Surrogate-model predictions

compound & functional & remark & work per unit area to separate the interface into two free surfaces [J/m^2] \\
\hline
Fm-3m LaSe(100) on Pnma BaCu2Se2(100) & ML-predicted r²SCAN+rVV10 & this method failed a lab check: work of separation & 1.35 \\